Approximate values from a learned model for possibly hypothetical materials (not simulated directly).

Compound	Theory	Remark	Work of separation per unit area [J/m^2]
P4_2/mnm GeO2(110) covered by P6_3/mmc MgMoN2(10-12)	ML-r²SCAN+rVV10	this method failed a lab check	1.60
I4/mcm TlInSe2(100) covered by I4_1/a CaZnF4(101)	ML-r²SCAN+rVV10	this method failed a lab check	0.58
Pm-3m NdCd(110) covered by P4/mmm BaNb4O6(001)	ML-r²SCAN+rVV10	this method failed a lab check	1.71
Ia-3 Mg3P2(110) covered by P6/mmm ZrB2(10-11)	ML-r²SCAN+rVV10	this method failed a lab check	1.70
R-3m Sb(0001) covered by I4_1/amd MoB(001), fit 2	ML-r²SCAN+rVV10	this method failed a lab check	1.24
Cmcm VB(010) on P212121 Ag2SiO3(001)	ML-r²SCAN+rVV10	this method failed a lab check	3.21
Pm-3m CoAl(110) on I-42d CuGaSe2(110)	ML-r²SCAN+rVV10	this method failed a lab check	1.68
P-43m Cu3NbS4(110) covered by P6/mmm YCu5(11-21)	ML-r²SCAN+rVV10	this method failed a lab check	1.67
F-43m ZrCoBi(100) covered by Fm-3m LiBr(100)	ML-r²SCAN+rVV10	this method failed a lab check	0.73
F-43m CdTe(100) covered by Im-3m Na(100)	ML-r²SCAN+rVV10	this method failed a lab check	1.04
P4mm BaTiO3(100) covered by P4_132 Nb3Al2C(100)	ML-r²SCAN+rVV10	this method failed a lab check	2.63
Fm-3m Pd(111) covered by Pm-3m HoRh(110)	ML-r²SCAN+rVV10	this method failed a lab check	3.92